{"formula": "GaSm3C", "sg": "Pm-3m", "xc": "ML-r2SCAN", "reflectance at 450 nm [%]": 50.4}
{"formula": "KSn2(AsO4)3", "sg": "R-3c", "xc": "ML-r2SCANh", "estimated band gap with SOC [eV]": 4.11}
{"formula": "OYNi2P2", "sg": "P-3m1", "xc": "ML-r2SCAN", "dip reflectivity R_dip [%]": 32.0}
{"formula": "MgCa5TiAs6O24", "sg": "Imm2", "xc": "ML-r2SCAN+U", "B/G ratio": 2.07}